Cu2As4Te3O2 (2L) was studied in ML-r²SCAN+rVV10 (remark: this method failed a lab check), where its work of separation equals 0.340 J/m2.
Ag vacancy in Ag2ZnGeSe4 (space group P32) was studied in ML-DFT-HSE06 (remark: further charges may be stable), where its transition level ε(0/-) measured from the VBM equals 0.07 eV.
Within ML-r²SCAN with hybrid band edges, a Sc0.7Al0.3O1.5/1L MoTe2 gate stack (remark: a learned potential made the glass; this method failed a lab check) is found to have a ΔE_c (Sc0.7Al0.3O1.5 relative to MoTe2) of 2.22 eV.
Within ML-DFT-r2SCAN, PdHf2O6 (space group P4_2/mnm) is found to have a compression modulus of 222 GPa.
Ag vacancy in CaYAgTeS2 (space group Cmcm) was studied in ML-DFT-HSE06 (remark: further charges may be stable), where its transition level ε(0/-) measured from the VBM equals 0.03 eV.
LiSr2AlS4 (space group P2_1/m) was studied in ML-DFT-r2SCAN, where its G equals 26.0 GPa.
Within ML-DFT-r2SCAN, Mg7Sc14Ni29Pt8 (space group Imma) is found to have a Drude plasma energy ħΩ_p of 2.47 eV.
Within ML-DFT-r2SCAN, the (112) face of BaMg14In2Pd7 (space group P-4m2) is found to have an electron work function of 3.50 eV.